amorphous Si–Mg–Al–O (18.3 at.% Si, 13.3 at.% Mg, 7.4 at.% Al and 61 at.% O) was studied in ML-DFT (r2SCAN) (remark: a learned potential made the glass), where its formation energy per atom equals -2.96 eV/atom.
Within ML-DFT (r2SCAN), amorphous Si–La–O (22.4 at.% Si, 13.1 at.% La and 64.5 at.% O) (remark: a learned potential made the glass) is found to have a formation energy per atom of -3.24 eV/atom.
Within ML-DFT (r2SCAN), amorphous Si51Al44Ta5 oxide (remark: a learned potential made the glass) is found to have a formation energy per atom of -2.98 eV/atom.
Within ML-r2SCAN+D3, amorphous GeSiSb (atomic ratio Ge:Si:Sb = 31:62:7) (remark: a learned potential made the glass) is found to have a formation energy per atom of -0.31 eV/atom.